Estimates from a network trained on simulations for real and hypothetical materials (not calculations):

## orthorhombic RhV$_3$O$_9$ in C222$_1$, (010) surface plane, from the bulk band edges
ML-r2SCAN meta-GGA results
ionisation energy: 8.2 eV

## orthorhombic SLAO in P2$_1$2$_1$2$_1$
ML-r2SCAN meta-GGA results
clamped-ion permittivity ε$_∞$ computed with the r2SCAN functional: 3.7

## Li2DyNb2Bi in P31m
ML-r2SCAN+rVV10 results
remark: 4f levels left out
estimated energy gap: 0.0 eV

## monoclinic Cs$_2$Se$_2$O$_8$ in P2$_1$/c
ML-r2SCAN meta-GGA results
compression modulus: 17 GPa

## tetragonal NiTa$_2$Nb$_2$O$_6$ in P4/mmm, (001) surface plane
ML-r2SCAN meta-GGA results
E$_{surf}$: 1.4 J m-2

## I-42d CuGaSe2(110) on P-4m2 HgCdTe2(001) [zincblende (100)]
ML-r2SCAN+rVV10 with HSE06 band edges results
ΔE$_v$ (CuGaSe$_2$ relative to HgCdTe$_2$): -0.2 eV

## trigonal Ba$_3$Cu$_3$HgSe$_8$ in P31m
ML-r2SCAN+rVV10 results
plasma energy: 2.0 eV

## orthorhombic K$_6$CuCl$_8$ in Cmce
ML-r2SCAN meta-GGA results
clamped-ion permittivity ε$_∞$ computed with the r2SCAN functional: 2.5

## orthorhombic Mo$_6$PdSn in Pnnm
ML-r2SCAN meta-GGA results
modulus of rigidity: 100 GPa

## cubic niobium(110)/orthorhombic aluminum titanate (011) interface
ML-r2SCAN+rVV10 results
remark: this method failed a lab check
ideal work of separation (W$_{sep}$): 1.8 J m-2

## orthorhombic Rb$_2$AgP in Cmcm, neutral vacant silver site, at the Ag-rich extreme
ML-r2SCAN+rVV10 results
E$_f$: 1.5 eV

## amorphous SiO$_2$-La$_2$O$_3$ (molar ratio 72.6:27.4)
ML-r2SCAN meta-GGA results
remark: a learned potential made the glass
estimated band gap including tail states: 4.6 eV